## amorphous Si34W33B33 oxide
ML-r²SCAN+rVV10 results
remark: a learned potential made the glass
Young's modulus of elasticity: 38.3 GPa